Predictions of a model fitted to DFT for possibly hypothetical materials (not calculations)

ML-DFT (r2SCAN) run on Sr2CaPt4Al3 in Pmm2, no. 25 finished: mass per unit volume = 8.34 g cm⁻³
ML-DFT (r2SCAN) run on Ag2ZnSiS4 in C2221, no. 20 finished: mass per unit volume = 4.37 g cm⁻³
ML-DFT (r2SCAN) run on RaHg3Ti4O12 in Im-3, no. 204 finished: mass per unit volume = 8.54 g cm⁻³
ML-DFT (r2SCAN) run on Ba2Ni2Ga in R-3m, no. 166 finished: mass per unit volume = 5.22 g cm⁻³
ML-r2SCAN+rVV10 run on GaInSi2As2 in P63mc, no. 186 finished: mass per unit volume = 4.64 g cm⁻³
ML-DFT (r2SCAN) run on Ti3ZrO in Pm-3m, no. 221 finished: mass per unit volume = 5.52 g cm⁻³
ML-r2SCAN+rVV10 run on Ga2Ge2O5 in P2/c, no. 13 finished: mass per unit volume = 5.01 g cm⁻³
ML-r2SCAN+rVV10 run on Tl3TaTe4 in Pnma, no. 62 finished: mass per unit volume = 7.64 g cm⁻³
ML-r2SCAN+rVV10 run on K2Rb4NaAt7 in P21/m, no. 11 finished: mass per unit volume = 4.71 g cm⁻³
ML-DFT (r2SCAN) run on TiV2Mn in R3m, no. 160 finished: mass per unit volume = 6.12 g cm⁻³
ML-DFT (r2SCAN) run on ScIn2N3 in P3m1, no. 156 finished: mass per unit volume = 5.94 g cm⁻³
ML-DFT (r2SCAN) run on Sc3TaN4 in C2/c, no. 15 finished: mass per unit volume = 7.00 g cm⁻³